Properties predicted by machine learning for real and hypothetical materials.

## Zn4Si8S17(BS3)2 in P-1
ML-r2SCAN meta-GGA results
ε_∞: 4.51